Within ML-DFT (r2SCAN), Li3ScSiO5 [P4/mnc] is found to have an elastic constant C33 of 182 GPa.